* amorphous 49MgO-29SrO-22SiO2 (mol%): an ML model of a learned potential volumetric mass density 3.44 g/cm³
* hexagonal AlInMg in P-6m2: ML-r2SCAN elastic shear modulus 16.0 GPa
* tetragonal Mg3N4W in I-42m: ML-r²SCAN+rVV10 formation energy from the elements -1.09 eV/atom
* monoclinic Br7GeI2Pr3Si in C2/m: ML-r²SCAN+rVV10 hole effective mass 1.62 m_e
* RhO2/InAs(110) stack: ML-r2SCAN specific interfacial energy -2.19 J/m2
* Hg3CdLa2O4(GaO3)2 in Pbam: ML-HSE06 estimated VBM–CBM gap 2.29 eV
* BL Ta2NiS6: ML-r²SCAN+rVV10 (remark: this method failed a lab check) separation energy per unit area 0.328 J/m2
* amorphous Y50As43Ta7 oxynitride with 27% N: an ML model of a learned potential volumetric mass density 5.14 g/cm³
* a-Si0.47Ta0.43Al0.1O1.269N0.597: ML-r2SCAN (remark: a learned potential made the glass) estimated band gap E_g including band-tail states 2.52 eV
* RhTe2 on AlN(000-1): ML-r2SCAN specific interfacial energy 1.99 J/m2
* orthorhombic FeGaO5Ti in Cmc2_1: ML-r²SCAN+U hole effective mass 3.7 m_e
* hexagonal Ga2La in P6/mmm, Ga_La + La_Ga antisite pair, charge: 0: ML-r2SCAN site-exchange energy for two neighboring atoms 5.20 eV
* HfW2/GaN(000-1) stack: ML-r²SCAN with HSE06 band edges (remark: this method failed a lab check) n-type Schottky barrier 0.52 eV
* interface of PbHfO3 with KxAg1−xNbO3 (x = 0.5), (001) orientation, at the in-plane lattice constant of KNbO3: an ML model of a dielectric-dependent hybrid with spin–orbit coupling (remark: this method failed a lab check) barrier height for holes going from PbHfO3 to K0.5Ag0.5NbO3 0.42 eV
* CdGa2O4 in Fd-3m, at 300 K: ML-r²SCAN+U lattice thermal conductivity without isotope scattering 10.6 W m⁻¹ K⁻¹
* CoSi on GaP(001): ML-r2SCAN specific interfacial energy 1.81 J/m2
* (10-11) trigonal Mg3P2 surface in P-3m1: ML-r2SCAN surface formation energy 0.65 J/m2
* orthorhombic LaN4Sr2V in Pmn2_1: ML-HSE06 high-frequency relative permittivity 5.34
* monoclinic Cu3HgO4 in Cm: ML-r²SCAN+rVV10 formation energy from the elements -0.65 eV/atom
* a-Ge10Ga22Se55S13: ML-r²SCAN+D3 (remark: a learned potential made the glass) energy of formation per atom -0.38 eV/atom
* VSi2 on AlGaN2(10-10): ML-r²SCAN with HSE06 band edges (remark: this method failed a lab check) n-type Schottky barrier 1.43 eV
* amorphous 57.5In2O3-28.3SnO2-14.2HfO2 (mol%): ML-r²SCAN+rVV10 (remark: a learned potential made the glass) elastic modulus (E) 115 GPa
* a-SiO2/a-HfO2 heterostructure with a ternary oxide interlayer of 50 cation% La and 50 cation% Ti: ML-r2SCAN (remark: a learned potential made the glass; this method failed a lab check; the HfO2 is largely crystalline) threshold voltage shift -0.355 V
* amorphous Sb90La10 oxynitride with 9% N: ML-r2SCAN (remark: a learned potential made the glass) energy of formation per atom -1.72 eV/atom
* cubic Cd4STe3 in P-43m, sulfur on the cadmium site: ML-HSE06 (remark: further charges may be stable) E(+1/0) - E_VBM 0.24 eV
* orthorhombic Al2Au3Ba in Cmcm: ML-HSE06 estimated VBM–CBM gap 0.00 eV
* (11-20) hexagonal Al4BaBeO8 surface in P6_3mc: ML-r²SCAN+U surface formation energy 1.57 J/m2
* Al(110) [Fm-3m]/Hf2Te(001) [C2/m] interface: ML-r²SCAN+rVV10 (remark: this method failed a lab check) work of separation per unit area 1.25 J/m2
* cubic V in Im-3m, dilute W dopant: ML-r2SCAN enthalpy of solution from the pure element -0.13 eV
* FeB4/BAs(001) stack: ML-r2SCAN specific interfacial energy 1.83 J/m2
* (31-3) monoclinic AgAlBa2S4 surface in Cm: ML-r2SCAN surface formation energy 0.50 J/m2
* orthorhombic As2Cs2InLi in Ibam: ML-r²SCAN+rVV10 bulk modulus B_0 22.9 GPa